Machine-learning estimates, not calculations

Pmmn Ag3Sn(100) on I4/m CsAgO(100) by ML-r²SCAN+rVV10 (remark: this method failed a lab check: work of separation) → interfacial work of separation 0.6 J m⁻²
I-42d CuGaS2(101) on R-3m BaSiF6(11-20) by ML-r²SCAN+rVV10 → interfacial work of separation 0.3 J m⁻²
Pm-3m Ni<sub>3</sub>Ge(100)/Fm-3m PbF<sub>2</sub>(111) interface by ML-r²SCAN+rVV10 (remark: this method failed a lab check: work of separation) → interfacial work of separation 1 J m⁻²
P21/m Nb2Se3(10-1) on Fm-3m LaTe(100) by ML-r²SCAN+rVV10 → interfacial work of separation 1.1 J m⁻²
P4/mbm V<sub>3</sub>B<sub>2</sub>(110)/R-3 CaSnO<sub>3</sub>(01-12) interface by ML-r²SCAN+rVV10 (remark: this method failed a lab check: work of separation) → interfacial work of separation 3.1 J m⁻²
P63/m Si3N4(0001) on P-3m1 MgBe2N2(0001) by ML-r²SCAN+rVV10 → interfacial work of separation 1.9 J m⁻²
Fd-3m YPt2(111) on C2/m Pt3Si(11-1) by ML-r²SCAN+rVV10 → interfacial work of separation 4.2 J m⁻²
P63/mmc SrIn2P2(10-10) on F-43m CdS(110) by ML-r²SCAN+rVV10 → interfacial work of separation 0.7 J m⁻²
P63/mmc Hf(0001) on P63/mmc Nb2GaC(0001) by ML-r²SCAN+rVV10 → interfacial work of separation 5 J m⁻²
P4/mmm MnPd(110) on F-43m CdS(111)A by ML-r²SCAN+rVV10 (remark: this method failed a lab check: work of separation) → interfacial work of separation 1.4 J m⁻²
P4/mbm Ta<sub>3</sub>B<sub>2</sub>(100)/Fm-3m GeTe(110) interface by ML-r²SCAN+rVV10 (remark: this method failed a lab check: work of separation) → interfacial work of separation 2.8 J m⁻²
Pm-3m ErMg(100)/Amm2 SrNb<sub>6</sub>O<sub>16</sub>(010) interface by ML-r²SCAN+rVV10 (remark: this method failed a lab check: work of separation) → interfacial work of separation 4.2 J m⁻²
I-42d ZnSnAs<sub>2</sub>(110)/Pm-3m Ca<sub>3</sub>BiN(110) interface by ML-r²SCAN+rVV10 → interfacial work of separation 1 J m⁻²
P63/mmc PdTe(10-11) on Pnma SrCaGe(001) by ML-r²SCAN+rVV10 (remark: this method failed a lab check: work of separation) → interfacial work of separation 1.5 J m⁻²
Im-3m Mo(100)/P-3m1 ZrTe<sub>2</sub>(0001) interface by ML-r²SCAN+rVV10 → interfacial work of separation 1.8 J m⁻²
P4/mmm MnPt(110)/Cmcm DyCl<sub>3</sub>(001) interface by ML-r²SCAN+rVV10 (remark: this method failed a lab check: work of separation) → interfacial work of separation 0.7 J m⁻²
P6/mmm LaGa<sub>2</sub>(0001)/P-3m1 Ti<sub>2</sub>O(01-11) interface by ML-r²SCAN+rVV10 → interfacial work of separation 2.6 J m⁻²
Fm-3m ScB<sub>12</sub>(100)/P6<sub>3</sub>/mmc Sr(0001) interface by ML-r²SCAN+rVV10 → interfacial work of separation 2.4 J m⁻²
P4/mmm MnPt(110)/I4/mmm Pr<sub>2</sub>O<sub>2</sub>Te(101) interface by ML-r²SCAN+rVV10 (remark: this method failed a lab check: work of separation) → interfacial work of separation 1.2 J m⁻²
Pnma NiGe(011)/Fm-3m ScSb(100) interface by ML-r²SCAN+rVV10 → interfacial work of separation 1.2 J m⁻²
F-43m ScNiBi(110)/Imma Zn<sub>2</sub>SnO<sub>4</sub>(010) [spinel (110)] interface by ML-r²SCAN+rVV10 → interfacial work of separation 2.6 J m⁻²
P4<sub>2</sub>/mnm IrO<sub>2</sub>(110)/P6<sub>3</sub>/mmc PtSb(10-11) interface by ML-r²SCAN+rVV10 → interfacial work of separation 1.9 J m⁻²
F-43m ScAuSn(110)/P-4m2 CdZnTe<sub>2</sub>(100) [zincblende (110)] interface by ML-r²SCAN+rVV10 → interfacial work of separation 1.5 J m⁻²
C2/m CoGe(001) on Cmce BaB2Se6(001) by ML-r²SCAN+rVV10 (remark: this method failed a lab check: work of separation) → interfacial work of separation 1.2 J m⁻²